Neural-network predictions for known or invented materials (not calculations).

Q: What does an ML model of the study of adsorption in HSE06 (starting from r²SCAN's structures) give for the Au₇In₂ (0001) surface [R3̄m]?
A: The HSE06 adsorption energy of S is 0.05 eV.

Q: What does an ML model of the study of adsorption in HSE06+D4 (starting from r²SCAN's structures) give for the HgNiTe₁₈Zn₁₇ (110) surface [Pmn2₁]?
A: The ΔE_ads of O (HSE06-D4) is 1.59 eV.

Q: What does an ML model of the study of adsorption in HSE06 (starting from r²SCAN's structures) give for the CrW (211) surface [Fd3̄m]?
A: The HSE06 adsorption energy of H is -1.03 eV.

Task: estimate the ML-RPBE result for the (110) surface of Mn6Co6MoRu [Pmm2].
Answer: ΔE_H (RPBE) -0.63 eV

Q: What does ML-RPBE give for the fcc Ti (100) surface?
A: The ΔE_H (RPBE) is -0.81 eV.

Q: What does ML-RPBE give for the Si₆V₅Zr₅ (100) surface [Amm2]?
A: The ΔE_O (RPBE) is -2.73 eV.

Q: What does ML-BEEF-vdW, on RPBE's structures give for the (101) surface of Zn2GeTe3 [Imm2]?
A: The adsorption energy ΔE_H calculated with the BEEF-vdW functional is 0.62 eV.

Task: estimate the ML model of the study of adsorption in HSE06 (starting from r²SCAN+rVV10's structures) result for the Cl₁₅Cu₂MnZr₆ (100) surface [I4/mmm].
Answer: energy of adsorption of CO from the Heyd–Scuseria–Ernzerhof (HSE06) functional -0.38 eV

Q: What does an ML model of the study of adsorption in HSE06 (starting from r²SCAN's structures) give for the (112) surface of CaCrO4 [Cmcm]?
A: The energy of adsorption of H₂O from the Heyd–Scuseria–Ernzerhof (HSE06) functional is -0.79 eV.

Task: estimate the ML-RPBE result for the C₄Sc₃Zr₂ (312̄) surface [C2/m].
Answer: ΔE_H (RPBE) -1.09 eV

Q: What does an ML model of the study of adsorption in HSE06+D4 (starting from r²SCAN+rVV10's structures) give for the Ag₂HgS₃TeTi (010) surface [Cm]?
A: The HSE06-D4 adsorption energy of CO is -0.60 eV.

Task: estimate the ML model of the study of adsorption in HSE06 (starting from r²SCAN's structures) result for the Ca₂Ga₃Ir₄Zr (112) surface [P4̄m2].
Answer: HSE06 adsorption energy of H -1.02 eV

Q: What does ML-RPBE give for the (201) surface of Ti2HfN4 [Cmmm]?
A: The ΔE_N (RPBE) is 1.34 eV.

Task: estimate the ML-RPBE result for the (001) surface of Ir3Sn8 [P4/mmm].
Answer: DFT-RPBE NH₂ adsorption energy 0.23 eV

Q: What does an ML model of the study of adsorption in HSE06+D4 (starting from r²SCAN's structures) give for the (100) surface of AgCo2Te4 [Fd-3m]?
A: The ΔE_ads of H (HSE06-D4) is -0.04 eV.

Q: What does ML-RPBE give for the MnS₈Ta₄ (0001) surface [P6₃/mmc]?
A: The ΔE_H (RPBE) is 0.14 eV.

Q: What does an ML model of the study of adsorption in HSE06 (starting from r²SCAN+rVV10's structures) give for the C₄H₁₀BrNO (010) surface [P2₁/c]?
A: The HSE06 adsorption energy of C is 4.80 eV.

Task: estimate the ML model of the study of adsorption in HSE06 (starting from r²SCAN's structures) result for the AlCoTi (0001) surface [P6₃/mmc].
Answer: energy of adsorption of COOH from the Heyd–Scuseria–Ernzerhof (HSE06) functional -2.09 eV

Task: estimate the ML-RPBE result for the Al₂Fe₅Zn (001) surface [I4/mmm].
Answer: ΔE_H (RPBE) -0.38 eV

Task: estimate the ML-DFT (r2SCAN) result for the (114) surface of MnRu4Ga3 [I4/mmm].
Answer: adsorption energy E_ads of S at the r2SCAN level -2.30 eV

Q: What does an ML model of the study of adsorption in HSE06 (starting from r²SCAN+rVV10's structures) give for the C₆Fe₃Pt₃Si₂Ta₆ (010) surface [Pmmm]?
A: The HSE06 adsorption energy of O is -0.08 eV.

Task: estimate the ML-RPBE result for the Ge₇Te₈ (011̄1) surface [P3̄m1].
Answer: ΔE_H (RPBE) 0.20 eV

Q: What does ML-DFT (r2SCAN) give for the CuIn₅Rh₆ (010) surface [Cmmm]?
A: The adsorption energy E_ads of H at the r2SCAN level is -0.54 eV.

Q: What does ML-DFT (r2SCAN) give for the Ru₅Ta₄ (110) surface [I4/mmm]?
A: The adsorption energy E_ads of F at the r2SCAN level is -1.99 eV.

Q: What does ML-DFT (r2SCAN) give for the (110) surface of FeTa4Rh4 [I4/mmm]?
A: The adsorption energy E_ads of H at the r2SCAN level is -0.91 eV.

Q: What does ML-RPBE give for the RbSe₈Ti₅ (201) surface [C2/m]?
A: The DFT-RPBE CO adsorption energy is -0.60 eV.

Q: What does ML-RPBE give for the (100) surface of Tm2Re3Sn4 [P21/c]?
A: The ΔE_C (RPBE) is 2.49 eV.

Q: What does ML-DFT (r2SCAN) give for the (0001) surface of MnRu3 [P63/mmc]?
A: The adsorption energy E_ads of F at the r2SCAN level is -0.90 eV.

Q: What does an ML model of the study of adsorption in HSE06 (starting from r²SCAN's structures) give for the CuInMg₂Te₄ (102) surface [I4̄2m]?
A: The HSE06 adsorption energy of O is 1.26 eV.

Task: estimate the ML model of the study of adsorption in HSE06+D4 (starting from r²SCAN's structures) result for the GeScTi (010) surface [Cmcm].
Answer: ΔE_ads of H (HSE06-D4) -0.22 eV

Task: estimate the ML-RPBE result for the N₂ScV₂ (110) surface [Immm].
Answer: ΔE_H (RPBE) -0.69 eV

Task: estimate the ML-DFT (r2SCAN) result for the (211) surface of Th4CuAu [I4/mcm].
Answer: energy of adsorption of OH (r²SCAN meta-GGA) -2.41 eV